Surrogate-model predictions:

With ML-r2SCAN with HSE06 band edges, we obtain for the H interstitial in Al6SbSe17 (space group Pc) (at the allowed chemical potentials that minimize its formation energy) (remark: further charges may be stable) an E_form (EF at midgap) of 0.82 eV.

With an ML model of the study of a defect (r2SCAN+rVV10, against HSE06's band edges), we obtain for the Fe interstitial in In2Ag2Se3S (space group C2) (remark: further charges may be stable) a mid-gap defect formation energy in the most favourable chemical-potential limit of 1.77 eV.

Calculations on substitutional Zn on the Ac site in InAcO2 (space group P63/mmc) (at the allowed chemical potentials that minimize its formation energy) with ML-r2SCAN with HSE06 band edges (remark: further charges may be stable) yield an E_form (EF at midgap) of 1.73 eV.

Calculations on interstitial Zr in CsGdSe2 (space group R-3m) with an ML model of the study of a defect (r2SCAN, against HSE06's band edges) (remark: further charges may be stable) yield a mid-gap defect formation energy in the most favourable chemical-potential limit of 1.37 eV.

With ML-r2SCAN+rVV10 with HSE06 band edges, we obtain for O on Te's site in BaTe3 (space group P-421m) (in the growth that favours it most) (remark: further charges may be stable) an E_form (EF at midgap) of 1.51 eV.

With ML-r2SCAN with HSE06 band edges, we obtain for substitutional Mn on the Ge site in BaGeTeO6 (space group P-6c2) (at the allowed chemical potentials that minimize its formation energy) (remark: further charges may be stable) an E_form (EF at midgap) of 0.10 eV.

Calculations on the Zn vacancy in Mg3ZnS4 (space group R3m) (at the allowed chemical potentials that minimize its formation energy) with ML-r2SCAN with HSE06 band edges (remark: further charges may be stable) yield an E_form (EF at midgap) of 1.76 eV.

Calculations on the O vacancy in Ca2Te2O6 (space group P21/c) (at the allowed chemical potentials that minimize its formation energy) with ML-r2SCAN with HSE06 band edges (remark: further charges may be stable) yield an E_form (EF at midgap) of 1.47 eV.

Calculations on a P-on-In antisite defect in indium monophosphide (space group F-43m) (at the allowed chemical potentials that minimize its formation energy) with ML-r2SCAN with HSE06 band edges (remark: further charges may be stable) yield an E_form (EF at midgap) of 1.55 eV.

With ML-r2SCAN with HSE06 band edges, we obtain for substitutional O on the S site in Al4BaS7 (space group Pmn21) (at the allowed chemical potentials that minimize its formation energy) (remark: further charges may be stable) an E_form (EF at midgap) of 0.55 eV.

Calculations on Al on Zr's site in ZrO2 (space group Pca21) (in the growth that favours it most) with ML-r2SCAN with HSE06 band edges (remark: further charges may be stable) yield an E_form (EF at midgap) of 1.09 eV.

Calculations on Na on Sr's site in Sr3Al2As4 (space group C2/c) (in the growth that favours it most) with ML-r2SCAN+rVV10 with HSE06 band edges (remark: further charges may be stable) yield an E_form (EF at midgap) of -0.18 eV.